Estimated by a model fitted to DFT

{"formula": "P-3m1 Ta2C(0001) on P42/mnm ZnF2(100)", "xc": "ML-r2SCAN+rVV10", "remark": "this method failed a lab check: work of separation", "work of separation [J/m²]": 2.49}
{"formula": "Fm-3m Ni(100)/Fm-3m Cu(111) interface", "xc": "ML-r2SCAN+rVV10", "work of separation [J/m²]": 3.86}